Surrogate-model predictions

According to estimated HSE06, the Sc_Hf–Be_Hf pair in ferroelectric orthorhombic hafnia (remark: shallow levels aren't counted) has an ε(-/3-) − Ev of 1.83 eV. At the ML-estimated HSE06 level, the Li_Al–C_O pair in alpha-aluminum oxide (remark: shallow levels aren't counted) shows an Ec − ε(2+/+) of 5.71 eV. According to ML-estimated HSE06, As on Si's site next to interstitial Cu in 4H-SiC (space group P63mc) has a pair binding energy (positive = bound) for Fermi level in the middle of the gap of -0.44 eV. At the estimated HSE06 level, the Ti_Al–Nb_Al pair in wurtzite aluminum nitride (remark: shallow levels aren't counted) shows an Ec − ε(+/0) of 1.83 eV.